Within ML-r2SCAN, Al1 Au2 Ir1 La1 (Imm2) is found to have a smallest principal Drude plasma energy ħω_p of 3.82 eV.
Within ML-r2SCAN, TiV2NbN4 (P2/m) is found to have a smallest principal Drude plasma energy ħω_p of 3.04 eV.
Within ML-r2SCAN, In9 Mg2 Sn1 (P4/mmm) is found to have a smallest principal Drude plasma energy ħω_p of 7.10 eV.
La2 Rh3 Zn1 (Fmmm) was studied in ML-r2SCAN, where its smallest principal Drude plasma energy ħω_p equals 2.77 eV.